Surrogate-model predictions (not simulated directly).

ML-r²SCAN+rVV10 with HSE06 band edges run on YF3 (010) (β-YF3 structure)–Sb (0001) interface finished: electron barrier = 3.97 eV
ML-r²SCAN+rVV10 with HSE06 band edges run on Bi(0001) on ZrO2(001) (tetragonal zirconia structure) finished: electron barrier = 1.27 eV
ML-r²SCAN+rVV10 with HSE06 band edges run on Na2O (111) (antifluorite structure)–Co (0001) interface finished: electron barrier = 2.55 eV
ML-r²SCAN+rVV10 with HSE06 band edges run on Cu(001) on Si-ended La2SiO5(010) (X1 oxyorthosilicate structure) finished: electron barrier = 2.15 eV